Surrogate-model predictions

| Formula | Functional | Ideal work of separation [J/m2] |
|---|---|---|
| ErNiSb(110) grown on Si(110) | ML-estimated r²SCAN+rVV10 | 2.27 |